Neither calculated nor measured, every value below is a machine-learned model's estimate of what the named method would find. Some random noise has been added.

Within ML-HSE06, the total complex binding energy (summed formation energies of the neutral constituents minus that of the neutral cluster) for a dopant-vacancy complex of composition P2Te2V in diamond-cubic germanium comes to 7.5 eV.
The predicted attachment energy (one extra neutral interstitial joining a neutral cluster, positive if bound) for the defect in Ge made by adding an interstitial Ru atom to the vacancy-dopant cluster B4V, using ML-HSE06, is 3.8 eV.
System: an Agᵢ-P_O pair in ordered Hf₀.₅Zr₀.₅O₂ (Pc, ordered alloy); functional: ML-HSE06; pair binding energy for neutral pair from neutral constituents (positive means attraction): about 3.48 eV.
As for an interface holding P impurities at 4.8e14 cm⁻² between TiN(001) and Ta2C(01-11) (anti-CdI2 type) (remark: this method has passed no lab check, and failed one on pairs that react), the relaxed work of separation (impurity left on the energetically preferred surface) with ML-r²SCAN+rVV10 comes out at 1.1 J/m^2.
ML-r2SCAN puts the relaxed work of separation (cost per unit area of detaching the film, with the impurity on the more favourable face) for NiSi2(111) (fluorite type) covered first with B at an areal density of 10.0 nm^-2 and then with Ag(111) (remark: not checked against measurements) at 1.2 J/m^2.
Applied to tungsten at an interstitial site complexed with tantalum on the germanium site in zinc-blende Si0.5Ge0.5 (F-43m, an ordered alloy), ML-HSE06 gives the E_bind (isolated defects minus complex) for neutral defects as about 1.5 eV.
When a substitutional Al atom at the interface of CaGe on Si(100) (remark: an idealized interface) is treated with ML-r2SCAN, the segregation energy (best interface site versus semiconductor bulk, negative values favour pile-up) is -0.64 eV.
For the work of separation (relaxed separated slabs minus the joined interface, per unit area, with the impurity on its preferred side) of B-ended ScB2(11-21) (aluminium diboride type) covered first with N at a coverage of 1/3 ML and then with Sb(0001) (remark: not checked against measurements), ML-r2SCAN yields about 0.9 J/m^2.
For a system consisting of As on P's site next to interstitial Co in zinc-blende GaP (F-43m), the ML-HSE06 complex binding energy for neutral pair from neutral constituents (positive if bound) is 0.2 eV.
The value we adopt for the ML-HSE06 E_bind for neutral defects (isolated defects minus complex) of Nb in an interstitial position paired with a Sb substitutional on Ge (Nb_i–Sb_Ge) in zinc-blende Si0.5Ge0.5 (No. 216, ordered mixed crystal) is 0.34 eV.
System: the complex formed by the chlorine interstitial and a substitutional palladium impurity in Ge; functional: ML-HSE06; binding energy (positive if they attract) (between neutral defects): 1.0 eV.
The complex binding energy for neutral pair from neutral constituents (positive if bound) that ML-HSE06 assigns to a strontium–phosphorus defect pair (Sr(Ge)–P(Ge)) in zincblende SiGe (compositionally ordered alloy) is 1.3 eV.
Question: For interstitial N bound to a single Ga3V defect in diamond-cubic germanium (Fd-3m, no. 227) (remark: all defects neutral), what is the interstitial trapping energy in ML-HSE06? Answer: about 4.6 eV.
The entry for the La (fcc)/Ge(111) heterointerface hosting the S_Ge substitutional defect (remark: an idealized interface) records the ML-r2SCAN interfacial segregation energy as about -6.91 eV.
The entry for Au at an interstitial site at the interface of ScAl3 (Cu3Au type) on SiGe(100) (remark: an idealized interface) records the ML-r2SCAN dopant segregation energy (positive if the dopant prefers the semiconductor interior to every interface site) as about -3.0 eV.
